Machine-learning estimates for materials that may not exist (not simulated directly).

formula  space group  system  method  remark  result
HfNi2Ga on Si(110), with segregated W  -  -  ML-r²SCAN  -  interfacial energy σ 0.48 J/m²
BaGe7N10  Pc  -  ML-r²SCAN  without LO-TO splitting  highest phonon wavenumber at q = 0 (without LO–TO splitting) 979 cm-1
monoclinic RbCu3S2 (rubidium copper sulfide)  C2/m  -  ML-r²SCAN  -  formation energy -0.57 eV atom⁻¹
trigonal K3TcO5 (potassium technetium oxide)  P3121  -  ML-r²SCAN  -  predicted band gap 2.18 eV
NiSi2/6H-SiC(000-1) Schottky junction  -  -  ML-r2SCAN with HSE06 band edges  this method failed a lab check  Schottky barrier Φ_n 1.05 eV
TiSi2(111) [Fddd] deposited on TiO2(101) [P42/mnm]  -  -  ML-r2SCAN+rVV10 with HSE06 band edges  this method failed a lab check  Schottky barrier Φ_n 0.44 eV
tetragonal BaGe4S5(001) slab  I4/mmm  from the bulk band edges  ML-r2SCAN+rVV10  -  VBM depth below vacuum 4.03 eV
MnPtSO6  P-31c  -  ML-r2SCAN+U  -  predicted band gap 2.42 eV
orthorhombic FrAuTl2 intermetallic  Cmcm  -  ML-r²SCAN  -  formation energy -0.24 eV atom⁻¹
SrO-ended cubic perovskite-type SrTiO3(001) with a Ru(0001) overlayer  -  -  ML-r2SCAN+rVV10  this method failed a lab check  work of separation (WoS) 0.88 J/m²
monolayer Bi2Se3 on Co(0001)  -  -  ML-r2SCAN+rVV10 with HSE06 band edges  this method failed a lab check  Schottky barrier Φ_n -0.80 eV
monoclinic Ba2SiTe4(001) slab  P21/m  from the bulk band edges  ML-HSE06  -  VBM depth below vacuum 4.11 eV
cubic YZn(110) deposited on rhombohedral ZnPdF6(0001)  -  -  ML-r2SCAN+rVV10 with HSE06 band edges  this method failed a lab check  Schottky barrier Φ_n 0.47 eV
tetragonal Ti3Mo5Pt2 intermetallic  P4/mmm  (105) surface plane  ML-r²SCAN  -  work function 4.52 eV
Zn2AlPSe2  Cmc21  -  ML-r2SCAN+rVV10  -  formation energy -0.76 eV atom⁻¹
Tl5TiF9  Pmc21  -  ML-r2SCAN+rVV10  -  static k value 21.4